Calculated results with some random noise added

approximate HSE06 gives Y substituting for Hf beside a La atom occupying a Zr site in Hf0.5Zr0.5O2 in hafnia's polar orthorhombic form, with Hf and Zr in alternate (001) planes (remark: the host may rearrange around La_Zr–Y_Hf(+1)) a transition level above valence band (+1/0) of 0.75 eV.
approximate r2SCAN gives migration of interstitial Pt in BN (P63/mmc) (hexagonal, charge 0) a rate-limiting migration barrier (within the (0 0 1) plane) of 0.46 eV.